Estimates, from a fitted model

# ML-estimated heat of formation [eV/atom]; ML-estimated fusion temperature [K]
Ag0.5Pt0.5CoO2.058: -0.96 1753
Pr2C2O2: -2.25 1896
Zn0.978Ni0.022O: -1.80 2102
YMn2Hg: -0.25 1352
Zr5Cl3: -1.27 1542
SrS11: -0.39 495
cobalt(II) hydride (CoH2): 0.03 869
ScClS: -2.31 1427
DyMn2Br7: -1.53 864
K2NaLaF6: -3.58 1182
RhNO4: -0.45 731
KC2: 0.05 1021
Sc6Mn3Ga7Co6: -0.50 1363
Ni2.8S4N0.2: -0.38 1108
Li8SnSe6: -1.22 1174
Ca2CdW2O9: -2.55 1484
SZr2O6: -2.93 1681
InAlS3: -1.06 1231
Cd(CoO2)2: -1.35 1835
CaNH2: -0.71 1001
Sc6S5: -1.94 2095
cupric iodide (CuI2): -0.23 649
FeBrO (Pmmn): -1.25 1024
TbTeCl: -2.02 1468